## tetragonal zinc lanthanum telluride ZnLa5Te8 (space group I-4m2)
ML-HSE06 results
predicted E_gap: 0.0 eV

## Co2FeAl(100)/Bi2Al4O9(010) interface, fit 4
ML-r2SCAN+rVV10 with HSE06 band edges results
remark: this method failed a lab check
Schottky barrier height for electrons: 1.2 eV

## Ti5Mn4Pt (space group P4/mmm)
ML-r2SCAN results
plasma energy: 3.5 eV

## GaAsSb (Sb content 87.5%)/InAs heterojunction, (001) orientation, at the in-plane lattice constant of InP0.5625Sb0.4375
ML-HSE06 with spin–orbit coupling results
remark: this method failed a lab check
conduction-band edge of InAs above that of GaAs0.125Sb0.875: -0.7 eV